Approximate values: calculated results with some random noise added.

The predicted valence band step from ZnS0.0625Se0.4375Te0.5 to Zn0.6875Cd0.3125Se for the junction between Zn0.6875Cd0.3125Se and ZnS0.0625Se0.4375Te0.5 on MgS0.4375Se0.5625(001), using approximate HSE06+SOC, is -0.48 eV.
For the pair binding energy (neutral defects, > 0 is attractive) of the (Vac(N) + O(N)) complex in c-boron nitride (remark: O_N–v_N can rearrange into a lower defect; v_N can rearrange into a lower defect), approximate HSE06 yields about 3.15 eV.
We report the approximate HSE06 pair binding energy (Li(Ga)^× + Si(Ga)^• ⇌ (Li(Ga)–Si(Ga))^•, > 0 is attractive) for the (Si(Ga) + Li(Ga)) complex in wurtzite gallium nitride (P63mc, #186) as about 0.59 eV.
The entry for crystalline MoPt on amorphous Al2O3 with 7 O/nm² between them (remark: a learned potential made the glass; doubtful) records the approximate r2SCAN with HSE06 band edges hole barrier height as about 2.59 eV.
Density functional theory with approximate r2SCAN puts the migration energy barrier Em parallel to the (0 0 1) plane for Ge hopping between interstitial positions in bulk 2H-tungsten diselenide (q = +2) (remark: r2SCAN's barrier changed by -0.14 eV from the smaller supercell to the larger, so it may not be converged in the cell's size) at 1.32 eV.
Result for Mg2Au in contact with CdZnTe2(001) (remark: this method failed its lab check), approximate r2SCAN with HSE06 band edges level, hole barrier height: about 0.85 eV.
Evaluating the energy of segregation to the interface from within Si0.75Ge0.25 for Be in place of Ge or Si at the interface of Si0.75Ge0.25 on Si(110) (1.19×10¹⁴ per cm²) (remark: the alloy is an ordered stand-in) with approximate HSE06 gives about 0.00 eV.
For the free energy of solute segregation to grain boundaries for scandium in ruthenium at 600 K, the approximate r2SCAN value is about -0.57 eV.
